Formula, Functional, Remark, "Φm,eff [eV]"
"HfV–ZrO₂ interface, with 2 O/nm² at the interface", ML-r2SCAN, a learned potential made the glass; this method failed a lab check, 3.62